Estimates, from a fitted model

ML-estimated static relative permittivity
orthorhombic perovskite SmGaO3 = 19.6
B1 O4 Sb1 = 7.4
O15 P2 Sr5 Ta2 = 14.2
Al6 Ca1 Ge1 O12 = 9.8
Ag6 K1 Nb1 O6 = 12.5
Mg1 Rb6 Te4 = 7.1
Ba5 O21 Ti8 = 53
Ca0.41Sr0.59MnO3 (space group Pnma) = 37.7
CeNb2Br13 = 7.4
Dy1 O6 Sb1 Ti1 = 19.1
Mg0.11Ni0.89O (space group P63mc) = 11.4
Ba2TbCe0.0153Sm0.0027NbO6.04 = 41.2
Cd1 O4 Te1 = 10.6
Ag1 Fe1 O6 Si2 = 9.8
C1 Ge1 = 10.1
Ba1 Ge1 O6 Te1 = 9.3
Dy1 Nb1 O6 Sr2 = 28.8
Nd1 S6 Ta1 Ti1 = 41.4
ZnO0.83S0.17 = 8.6
Ca2 S2 Se1 Te1 Zn2 (space group P3m1) = 10.4
K0.01Rb0.99Br = 4.72
Cr1 Mn2 O6 Ta1 (space group R3) = 22.0
Fe1 In1 S3 = 14.2
S7 Si2 Sr2 Zn1 = 8.8